Machine-learning estimates, not calculations

Sc (0001)–Hf-ended SrHfO3 (101) (orthorhombic perovskite structure) interface by ML-estimated r²SCAN+rVV10 (remark: this method failed a lab check: a work of adhesion's change between two substrates) -> work of separation 1.95 J/m²
K2Se (110) [Fm-3m] with a Ta2C (0001) [P-3m1] overlayer by ML-estimated r²SCAN+rVV10 (remark: this method failed a lab check: work of separation) -> work of separation 1.16 J/m²
BaSnF6 (10-10) [R-3] with a Nb3Al2C (100) [P4_132] overlayer by ML-estimated r²SCAN+rVV10 (remark: this method failed a lab check: work of separation) -> work of separation 1.87 J/m²
CoF2 (100) [P4_2/mnm] with a Pb3O4 (100) [Pbam] overlayer by ML-estimated r²SCAN+rVV10 -> work of separation 0.75 J/m²
NaInSe2 (10-14) [R-3m] with a Pt (100) [Fm-3m] overlayer by ML-estimated r²SCAN+rVV10 (remark: this method failed a lab check: work of separation) -> work of separation 1.76 J/m²
SiC (110) [F-43m] with a RbNdSe2 (0001) [R-3m] overlayer by ML-estimated r²SCAN+rVV10 -> work of separation 0.41 J/m²
HfSe2 (0001) [P-3m1] with a FeAl6 (001) [Cmcm] overlayer by ML-estimated r²SCAN+rVV10 (remark: this method failed a lab check: work of separation) -> work of separation 0.68 J/m²
Fm-3m KBr(110) on Pnma CaSnO3(001) by ML-estimated r²SCAN+rVV10 -> work of separation 0.52 J/m²
Zn (0001)–Si2N2O (110) (sinoite structure) interface by ML-estimated r²SCAN+rVV10 (remark: this method failed its lab check) -> work of separation 1.21 J/m²
C2/m Hf2Te(001) on P63/m Si3N4(10-10) by ML-estimated r²SCAN+rVV10 (remark: this method failed a lab check: work of separation) -> work of separation 1.95 J/m²
AlInP2 (112) [P-4m2] [zincblende (110)] with a CuBSe2 (101) [I-42d] overlayer by ML-estimated r²SCAN+rVV10 -> work of separation 1.12 J/m²
CaO2H2 (0001) [P-3m1] with a RbHoS2 (0001) [R-3m] overlayer by ML-estimated r²SCAN+rVV10 -> work of separation 0.2 J/m²
P4/nmm ThOSe(001) on Pnma Sb2S3(100) by ML-estimated r²SCAN+rVV10 -> work of separation 0.22 J/m²
P63/mmc PtSn(10-10) on Cmcm SrSn(111) by ML-estimated r²SCAN+rVV10 -> work of separation 1.52 J/m²
Cmcm TaB(001) on Pm-3m BaSnO3(100) by ML-estimated r²SCAN+rVV10 (remark: this method failed a lab check: work of separation) -> work of separation 3.16 J/m²
Ir (001)–Sr2TiO4 (001) (K2NiF4 structure) interface by ML-estimated r²SCAN+rVV10 (remark: this method failed a lab check: a work of adhesion's change between two substrates) -> work of separation 1.34 J/m²
ScSi (010) [Cmcm] with a TiO (201) [C2/m] overlayer by ML-estimated r²SCAN+rVV10 -> work of separation 1.93 J/m²
SnO2 (100) [P4_2/mnm] with a RbAu (110) [Pm-3m] overlayer by ML-estimated r²SCAN+rVV10 -> work of separation 0.82 J/m²
Ag2GeS3 (110) [Cmc2_1] with an AgCu2PS4 (110) [Pmn2_1] overlayer by ML-estimated r²SCAN+rVV10 -> work of separation 0.32 J/m²
AlSb (110) [F-43m] with an YB12 (110) [Fm-3m] overlayer by ML-estimated r²SCAN+rVV10 (remark: this method failed a lab check: work of separation) -> work of separation 1.74 J/m²
Fm-3m LaS(100) on Pnma Ru4Si3(001) by ML-estimated r²SCAN+rVV10 -> work of separation 2.45 J/m²
AgAlO2 (10-10) [P6_3/mmc] with an ErNiSb (110) [F-43m] overlayer by ML-estimated r²SCAN+rVV10 -> work of separation 1.56 J/m²
P213 RhSi(100) on Pm-3m NbRh3(111) by ML-estimated r²SCAN+rVV10 -> work of separation 4.16 J/m²
R-3m As(0001) on Fm-3m ScSe(100) by ML-estimated r²SCAN+rVV10 -> work of separation 0.61 J/m²
ThGe (100) [Fm-3m] with a MgB2 (10-11) [P6/mmm] overlayer by ML-estimated r²SCAN+rVV10 -> work of separation 1.95 J/m²
I41/amd HfSiO4(110) on Fm-3m KBr(100) by ML-estimated r²SCAN+rVV10 -> work of separation 0.37 J/m²
Fm-3m TiC(100) on Fm-3m BaO(100) by ML-estimated r²SCAN+rVV10 (remark: this method failed a lab check: work of separation) -> work of separation 0.79 J/m²
AlO2H (100) [Pnma] with a Na3OCl (100) [Pm-3m] overlayer by ML-estimated r²SCAN+rVV10 -> work of separation 1.06 J/m²
CuRhO2 (10-14) [R-3m] with an Y2Si2O7 (010) [C2/m] overlayer by ML-estimated r²SCAN+rVV10 -> work of separation 1.05 J/m²
TaTe4 (100) [P4/mcc] with a Nb (110) [Im-3m] overlayer by ML-estimated r²SCAN+rVV10 -> work of separation 1.79 J/m²
SrF2 (110) [Fm-3m] with a Pt3Si (10-1) [C2/m] overlayer by ML-estimated r²SCAN+rVV10 (remark: this method failed a lab check: work of separation) -> work of separation 1 J/m²
I4/m Hf5Te4(100) on R-3m SrSn2As2(0001) by ML-estimated r²SCAN+rVV10 -> work of separation 0.41 J/m²